Properties predicted by machine learning for real and hypothetical materials (not simulated directly):

Q: What does ML-r²SCAN+rVV10 with HSE06 band edges give for Tm_In in ScInTe3 (Cmc21) (in the growth that favours it most) (remark: further charges may be stable)?
A: The formation energy ΔEf with the Fermi level at the center of the bandgap is 0.82 eV.

Task: estimate the ML-r²SCAN with HSE06 band edges result for Ce_Hf in Ra2HfO4 (I4/mmm) (in the growth that favours it most) (remark: further charges may be stable).
Answer: formation energy ΔEf with the Fermi level at the center of the bandgap 0.55 eV

Q: What does ML-r²SCAN with HSE06 band edges give for V_As in ordered Mg0.5Zn0.5As2 (P4) (in the growth that favours it most) (remark: further charges may be stable)?
A: The formation energy ΔEf with the Fermi level at the center of the bandgap is 2.09 eV.

Task: estimate the ML-r²SCAN with HSE06 band edges result for N_Si in CaSi6ON8 (Imm2) (in the growth that favours it most) (remark: further charges may be stable).
Answer: formation energy ΔEf with the Fermi level at the center of the bandgap 7.51 eV

Task: estimate the ML-r²SCAN with HSE06 band edges result for Co_i in Cu3POSe3 (Cm) (in the growth that favours it most) (remark: further charges may be stable).
Answer: formation energy ΔEf with the Fermi level at the center of the bandgap 2.75 eV

Task: estimate the ML-r²SCAN with HSE06 band edges result for Te_As in CdGa4As4Te (R3m) (in the growth that favours it most) (remark: further charges may be stable).
Answer: formation energy ΔEf with the Fermi level at the center of the bandgap 0.24 eV

Q: What does ML-r²SCAN with HSE06 band edges give for Li_Zn in ZnGaAsS (R3m) (in the growth that favours it most) (remark: further charges may be stable)?
A: The formation energy ΔEf with the Fermi level at the center of the bandgap is -0.12 eV.

Q: What does ML-r²SCAN with HSE06 band edges give for Zr vacancy in SrZr2O5 (P63) (in the growth that favours it most) (remark: further charges may be stable)?
A: The formation energy ΔEf with the Fermi level at the center of the bandgap is 2.46 eV.

Task: estimate the ML-r²SCAN+rVV10 with HSE06 band edges result for Mo_Te in Sc2MoO4(TeO3)2 (P21/c) (in the growth that favours it most) (remark: further charges may be stable).
Answer: formation energy ΔEf with the Fermi level at the center of the bandgap 1.17 eV

Task: estimate the ML-r²SCAN with HSE06 band edges result for S vacancy in InGaS3 (P21/c) (in the growth that favours it most) (remark: further charges may be stable).
Answer: formation energy ΔEf with the Fermi level at the center of the bandgap 0.88 eV

Task: estimate the ML-r²SCAN+rVV10 with HSE06 band edges result for N_Se in Tm4Sb6Te6Se9 (P3m1) (in the growth that favours it most) (remark: further charges may be stable).
Answer: formation energy ΔEf with the Fermi level at the center of the bandgap 1.98 eV

Q: What does ML-r²SCAN+rVV10 with HSE06 band edges give for Ga_Ge in Cu2ZnGeTe4 (Pmn21) (in the growth that favours it most) (remark: further charges may be stable)?
A: The formation energy ΔEf with the Fermi level at the center of the bandgap is 0.01 eV.

Q: What does ML-r²SCAN with HSE06 band edges give for Al vacancy in Ba7Zr(AlO3)6 (R-3) (in the growth that favours it most) (remark: further charges may be stable)?
A: The formation energy ΔEf with the Fermi level at the center of the bandgap is 2.33 eV.

Task: estimate the ML-r²SCAN with HSE06 band edges result for H_i in chalcopyrite magnesium germanium diphosphide (in the growth that favours it most) (remark: further charges may be stable).
Answer: formation energy ΔEf with the Fermi level at the center of the bandgap 1.53 eV

Q: What does ML-r²SCAN with HSE06 band edges give for Ge_Te in B3 beryllium telluride (in the growth that favours it most) (remark: further charges may be stable)?
A: The formation energy ΔEf with the Fermi level at the center of the bandgap is 2.14 eV.

Task: estimate the ML-r²SCAN with HSE06 band edges result for Li_Sr in Sr4Ga2O7 (P21/c) (in the growth that favours it most) (remark: further charges may be stable).
Answer: formation energy ΔEf with the Fermi level at the center of the bandgap 0.53 eV

Q: What does ML-r²SCAN with HSE06 band edges give for Ga_i in ZrGa9Cu3O20 (C2) (in the growth that favours it most) (remark: further charges may be stable)?
A: The formation energy ΔEf with the Fermi level at the center of the bandgap is 1.58 eV.

Task: estimate the ML model of the study of a defect (r²SCAN, against HSE06's band edges, with one trapped carrier's self-interaction removed) result for Ca_i in In6WSe12 (P2) (remark: further charges may be stable).
Answer: mid-gap defect formation energy in the most favourable chemical-potential limit 0.32 eV

Q: What does ML-r²SCAN with HSE06 band edges give for Ni_Hf in hafnium(IV) oxide (HfO2) (P21/c) (in the growth that favours it most) (remark: further charges may be stable)?
A: The formation energy ΔEf with the Fermi level at the center of the bandgap is 0.84 eV.

Q: What does ML-r²SCAN+rVV10 with HSE06 band edges give for Te_As in ordered GaSb0.5As0.5 (P-4m2) (in the growth that favours it most) (remark: further charges may be stable)?
A: The formation energy ΔEf with the Fermi level at the center of the bandgap is 0.40 eV.

Task: estimate the ML-r²SCAN with HSE06 band edges result for Ga_Hg in HgGa4As4S (R3m) (in the growth that favours it most) (remark: further charges may be stable).
Answer: formation energy ΔEf with the Fermi level at the center of the bandgap 0.14 eV

Q: What does ML-r²SCAN with HSE06 band edges give for N on B's site in Al36IrB11N48 (P1) (in the growth that favours it most) (remark: further charges may be stable)?
A: The formation energy ΔEf with the Fermi level at the center of the bandgap is 5.07 eV.

Task: estimate the ML-r²SCAN+rVV10 with HSE06 band edges result for Li_Mg in AgMg2GaTe4 (I-42m) (in the growth that favours it most) (remark: further charges may be stable).
Answer: formation energy ΔEf with the Fermi level at the center of the bandgap 0.08 eV

Q: What does an ML model of the study of a defect (r²SCAN, against HSE06's band edges) give for H_i in zinc silicon diphosphide (ZnSiP2) (I-42d) (remark: further charges may be stable)?
A: The mid-gap defect formation energy in the most favourable chemical-potential limit is 1.73 eV.